Machine-learning estimates, not calculations

## Pm-3n Nb3Sn(100) on Fm-3m LiI(100)
ML-estimated r2SCAN+rVV10 results
remark: this method failed a lab check: work of separation
W_sep: 0.67 J/m^2

## CaTi2O4 (001) deposited on InTe (100)
ML-estimated r2SCAN+rVV10 results
W_sep: 1.29 J/m^2